Properties predicted by machine learning for known or invented materials (not first-principles results)

ML-r²SCAN with HSE06 band edges run on Rh/H-terminated diamond (001) interface (remark: this method failed a lab check) finished: electron Schottky barrier = 4.8 eV
ML-r²SCAN with HSE06 band edges run on Ta2Ni/ZnO (0001) interface (remark: this method failed a lab check) finished: electron Schottky barrier = -0.8 eV
ML-r²SCAN with HSE06 band edges run on LaOs2 on O-terminated diamond(110) (remark: this method failed a lab check) finished: electron Schottky barrier = 3.5 eV
ML-r²SCAN with HSE06 band edges run on VRh3 on ZnTe(001) (remark: this method failed a lab check) finished: electron Schottky barrier = 1.5 eV
ML-r²SCAN with HSE06 band edges run on HfRh3/InGaP2 (110) interface (remark: this method failed a lab check) finished: electron Schottky barrier = 0.8 eV
ML-r²SCAN with HSE06 band edges run on SnP3 on InAs(001) (remark: this method failed a lab check) finished: electron Schottky barrier = -0.5 eV
ML-r²SCAN with HSE06 band edges run on ReO3/Si (001) interface (remark: this method failed a lab check) finished: electron Schottky barrier = 0.6 eV
ML-r²SCAN with HSE06 band edges run on ZrSi/AlGaN2 (0001) interface (remark: this method failed a lab check) finished: electron Schottky barrier = 1.4 eV
ML-r²SCAN with HSE06 band edges run on PdSi/O-terminated diamond (001) interface (remark: this method failed a lab check) finished: electron Schottky barrier = 3.0 eV
ML-r²SCAN with HSE06 band edges run on Ru2P on AlGaN2(0001) (remark: this method failed a lab check) finished: electron Schottky barrier = 1.7 eV
ML-r²SCAN with HSE06 band edges run on Pd/GaN (10-10) interface (remark: this method failed a lab check) finished: electron Schottky barrier = 1.6 eV
ML-r²SCAN with HSE06 band edges run on LaPd3/AlGaAs2 (110) interface (remark: this method failed a lab check) finished: electron Schottky barrier = 1.0 eV
ML-r²SCAN with HSE06 band edges run on Sc5Si3/AlGaSb2 (110) interface (remark: this method failed a lab check) finished: electron Schottky barrier = 0.3 eV
ML-r²SCAN with HSE06 band edges run on PdGa/Si (110) interface (remark: this method failed a lab check) finished: electron Schottky barrier = 0.6 eV
ML-r²SCAN with HSE06 band edges run on AuPb2/AlN (000-1) interface (remark: this method failed a lab check) finished: electron Schottky barrier = 3.7 eV
ML-r²SCAN with HSE06 band edges run on MoNi3/c-BN (001) interface (remark: this method failed a lab check) finished: electron Schottky barrier = 3.5 eV
ML-r²SCAN with HSE06 band edges run on Pd3Pb/InGaP2 (001) interface (remark: this method failed a lab check) finished: electron Schottky barrier = 0.9 eV
ML-r²SCAN with HSE06 band edges run on HfMo2/CdSe (0001) interface (remark: this method failed a lab check) finished: electron Schottky barrier = -0.5 eV
ML-r²SCAN with HSE06 band edges run on BeAu/SiGe (110) interface (remark: this method failed a lab check) finished: electron Schottky barrier = 0.8 eV
ML-r²SCAN with HSE06 band edges run on Nb4N5 on Si(110), with segregated Al (remark: this method failed a lab check) finished: electron Schottky barrier = 0.5 eV
ML-r²SCAN with HSE06 band edges run on V2AlC/diamond (110) interface (remark: this method failed a lab check) finished: electron Schottky barrier = 4.4 eV
ML-r²SCAN with HSE06 band edges run on NiAs/Ga2AsP (110) interface (remark: this method failed a lab check) finished: electron Schottky barrier = 1.1 eV
ML-r²SCAN with HSE06 band edges run on LaZn/SiGe (001) interface (remark: this method failed a lab check) finished: electron Schottky barrier = 0.3 eV
ML-r²SCAN with HSE06 band edges run on RuSb/AlN (000-1) interface (remark: this method failed a lab check) finished: electron Schottky barrier = 3.3 eV